Estimates, from a fitted model

For each compound: ML-estimated formation enthalpy per atom [eV/atom]; ML-estimated total thermal conductivity [W/mK]; ML-estimated atomic volume [Å^3]
Sc2CrF9 | -3.81, 4.42, 15.09
H2Se | -0.06, 4.19, 17.22
Cr(OH)2 | -1.43, 4.05, 8.23
Ag3NiI5 | -0.29, 0.418, 30.9
Si2Pd | -0.33, 29.5, 15.36
Sc2La | -0.09, 9.6, 28.8
PtI2 | -0.16, 2.54, 32.3
CeScRu2O7 | -2.45, 3.53, 11.66
Sr3Ca2As2ClF3 | -2.76, 1.66, 22.9
Sb0.5P0.5 | -0.04, 9.2, 23.9
BrN | 0.23, 2.03, 28.0
MgB4O7 | -2.84, 19.0, 7.75
Na2CdInF7 | -2.75, 1.55, 13.70
ZnCl | -1.16, 2.77, 24.3
Nd3LaAl4O12 | -3.69, 4.94, 10.88
La2Tb3Ga5Co11 | -0.41, 6.9, 16.58
CaIF | -3.03, 2.33, 25.0
GdSn5 | -0.37, 19.5, 26.4
EuHO | -2.14, 3.27, 14.32
K2As2GeO7 | -1.84, 2.06, 14.96
CF2Tb2 | -2.70, 3.82, 15.05
CoSSe | -0.49, 6.7, 15.46
Er3Co5O12 | -2.36, 5.9, 10.58
Ca2FeGa0.99Sc0.01O5.05 | -2.62, 6.0, 12.28